Estimates, from a fitted model

compound | ML-estimated thermal conductivity [W/m·K]
Sc2SeO2 7.0
NaCAsH3O4 1.44
Ba2Al5As5 2.33
Li3DySb2 2.30
Ga2CuO4 6.2
Cu3NbS3.7Se0.3 3.19
Sc6MnSe9S 1.85
Pnma RbEr2Cl7 0.93
KBaAlH6 2.66
Hg0.97Zn0.03Te 1.32
F5Na2Pr 2.03
BClO3 3.99
Ag3SnIrPtSe7 0.53
GaO 20.1
Fd-3m CuCr1.2Ge0.8S4 1.37
NiSeBiO 2.88
RbSnSb 1.21
Ho2Er2Lu2Ge6O21 3.14
SrBr1.6I0.4 0.87
KCaF3 4.44
Zr2IrSb 11.3
B2Pt3As2 12.6
FeBiS 3.19
Cs3VO4 0.92